To the reader: each result here is what a machine-learned model estimates the named functional would give, not a calculation or measurement. Some random noise has been added.

At the ML-HSE06 level, the pair binding energy (energy of the isolated neutral defects minus that of the neutral pair) for Al occupying one Si site immediately neighbouring a single Zn interstitial in Si3N4 (P63/m) is about 4.9 eV.
The value we adopt for the ML-HSE06 pair binding strength (energy by which the neutral pair lies below its separate neutral constituents) of SiGe, ordered as zinc blende (the real alloy is random) with a single Fe atom replacing Si sitting right next to a single F atom replacing Ge is 2.63 eV.
If ML-r2SCAN is used for a substitutional S atom placed at the ZrGe-on-Si(111) interface (remark: an idealized interface), the resulting segregation energy (minimum dopant energy over interface sites minus its energy within the semiconductor) is -2.7 eV.
Evaluating the bulk-to-interface segregation energy for Sb at a site normally held by Si sitting between the YPt2 (relaxed from COD 2310882) film and the Si(001) surface (remark: an idealized interface) with ML-r2SCAN gives about -0.9 eV.
The dopant segregation energy (positive if the dopant prefers the semiconductor interior to every interface site) that ML-r2SCAN assigns to an interface between Fe3Si and SiGe(110) containing Sn occupying one Si site (remark: an idealized interface) is -0.7 eV.
If ML-r2SCAN is used for Bi(0001) on ζ-Fe2N-type Mo2C(111) with 6.1e14 H atoms per square centimetre trapped beneath the film (remark: not checked against measurements), the resulting work of adhesion (energy per area to part the interface into relaxed surfaces, leaving the impurity where the energy is lower) is about 0.7 J/m².
Going by ML-r2SCAN, the segregation energy (negative when the best interface site is more stable than a site inside the semiconductor) for interstitial Hf at the Ge(001) face beneath a layer of GdSi2 (remark: an idealized interface) should be -2.6 eV.
The value we adopt for the ML-r2SCAN+rVV10 interfacial work of separation of an overlayer of Ag(111) on molybdenum disilicide-type MoSi2(001) with an amount of P equivalent to 2/3 ML at the buried interface (remark: this method has passed no lab check, and failed one on pairs that react) is 1.31 J/m2.
For the work of separation after relaxation of the Cu(111)/N-ended tungsten carbide-type TaN(0001) junction incorporating N at an areal density of 3.8 nm^-2 (remark: not checked against measurements), ML-r2SCAN yields 1.80 J/m².
